Ba4InBi3I4O8 [Ibam] by ML-r²SCAN+rVV10 → heat of formation -2.02 eV/atom
Hf2BBi [P63/mmc] by ML-DFT (PBEsol) → heat of formation -0.53 eV/atom
Ge3O5 [C2] by ML-r2SCAN meta-GGA → heat of formation -1.61 eV/atom
Ni4MnSn8 [C2221] by ML-r2SCAN meta-GGA → heat of formation -0.09 eV/atom